Surrogate-model predictions

Compound  Functional  W_sep [J/m2]
cubic Sc₃InN(100)/tetragonal PdHg(110) interface  estimated r2SCAN+rVV10  2.66
Fm-3m La(110) on Fd-3m YIr2(100)  estimated r2SCAN+rVV10  3.69